Learned estimates of DFT results for known or invented materials.

Compound & Space group & Method & Result \\
\hline
trigonal Y₃Ge₂Au & P-3m1 & ML-DFT-r2SCAN & min. plasma freq. 2.31 eV \\
tetragonal Ga₂S₃ & I4₁md & ML-r2SCAN+rVV10 and r2SCAN & electron Fröhlich coupling constant 0.95 \\